Neither calculated nor measured, every value below is a machine-learned model's estimate of what the named method would find. Some random noise has been added.

Result for a complex of the hafnium interstitial and a substitutional hafnium impurity at the cerium site (Hfᵢ–Hf_{Ce}) in ceria (CeO₂), ML-estimated HSE06 level, pair binding energy (positive means attraction) for neutral pair from neutral constituents: 1.0 eV.
Evaluating the E_bind for neutral defects (positive if bound) for a Sc self-interstitial adjacent to C replacing O in C-type Sc₂O₃ with ML-estimated HSE06 gives 5.37 eV.
For the pair binding energy (positive = bound) for neutral defects for the copper-silver pair (Cu$_{\mathrm{i}}$–Ag$_{\mathrm{i}}$) in zincblende ZnSe, the ML-estimated HSE06 value is 0.6 eV.
We consider a defect pair of a silicon-for-gallium substitution and vanadium at an interstitial site in beta-gallium oxide, for which the ML-estimated HSE06 binding energy (positive if they attract) (between neutral defects) is -0.73 eV.
With exchange and correlation described by ML-estimated HSE06, the association energy (energy cost of separating the pair) for neutral defects for the O_{C}-Li_{i} complex in zincblende carborundum is 0.66 eV.
Estimated binding energy E_b (positive means attraction) for neutral pair from neutral constituents for the C-La pair (C_O–La_Y) in cubic Y2O3 (Ia-3, No. 206) (ML-estimated HSE06): 0.6 eV.
ML-estimated HSE06 | the manganese–silicon complex (Mn<sub>i</sub>–Si<sub>O</sub>) in α-stannous oxide (P4/nmm) | binding energy for neutral pair from neutral constituents (positive if bound) | 1.1 eV
In this work, the binding energy Eb (neutral pair from neutral constituents, energy cost of separating the pair) for the complex formed by Cl at an interstitial site and Co at an interstitial site in gallium antimonide at the ML-estimated HSE06 level is about 0.7 eV.
Q: What is the ML-estimated HSE06 binding energy Eb for neutral defects (positive = bound) for the H-In pair (H_i–In_Ga) in beta-Ga2O3 (C2/m)? A: about 1.13 eV.
Question: For a vacant Al site next to a Pd interstitial defect in rhombohedral LaAlO3, what is the binding energy (positive if they attract) (between neutral defects) in ML-estimated HSE06? Answer: about 8.2 eV.
Q: What is the ML-estimated HSE06 E_bind (> 0 is attractive) for neutral pair from neutral constituents for the molybdenum-aluminum pair (Mo_i–Al_i) in GaP (gallium monophosphide)? A: 0.9 eV.
At the ML-estimated HSE06 level, the pair binding energy for neutral defects (isolated defects minus complex) for the Cl-Nb pair (Cl(i)–Nb(i)) in tungstenite (WS2) (P63/mmc) is about 1.54 eV.
